Calculated results with some random noise added

[approximate HSE06] monoclinic HfO2, nearest-neighbor pair of a missing oxygen atom and magnesium substituting for hafnium: binding energy (positive if they attract) (Mg_Hf(-2) + v_O(0) → Mg_Hf–v_O(-2)) = 0.18 eV